A fitted model's guesses for known or invented materials (not simulated directly):

When the HoTl(100) [Pm-3m]/Sr2ZnN2(110) [I4/mmm] contact is calculated with ML-r²SCAN+rVV10 with HSE06 band edges (remark: this method failed a lab check; 4f levels left out), the Schottky barrier Φ_n is 0.05 eV. We ran ML-r²SCAN+rVV10 with HSE06 band edges on P63/mmc TaS2(0001) on P63/m Si3N4(10-10) (remark: this method failed a lab check) and found that its Schottky barrier Φ_n is 4.50 eV.